Compound, Space group, System, Theory, Ionization energy [eV]
orthorhombic Ca3FeAs2O9(001) slab, No. 51, -, ML-r²SCAN+U, 4.14
monoclinic AgIn(SO4)2(001) slab, No. 12, -, ML-DFT-r2SCAN, 6.01
Hf2GeO6, P21/c, (010) surface, ML-DFT-r2SCAN, 7.59
hexagonal ordered LiTa0.5Nb0.5S2(20-21) slab, No. 187, -, ML-DFT-r2SCAN, 3.92
monoclinic C7H6Cl2O3S(111) slab, No. 5, -, ML-DFT-r2SCAN, 6.08
Mg4TeSe3, P3m1, (11-20) surface, ML-DFT-r2SCAN, 5.87
monoclinic RhGaO3(010) slab, No. 15, -, ML-DFT-r2SCAN, 5.58
monoclinic CaGeCl4(100) slab, No. 12, -, ML-r²SCAN+rVV10, 7.12
tetragonal AlTiSbO6(110) slab, No. 102, -, ML-DFT-r2SCAN, 7.91
tetragonal Ba2InO3Cl(100) slab, No. 129, -, ML-DFT-r2SCAN, 4.34
trigonal Ra3Si6O12N2(0001) slab, No. 147, -, ML-DFT-r2SCAN, 4.28
Br2W3Te3O16, C2, (100) surface, ML-DFT-r2SCAN, 7.57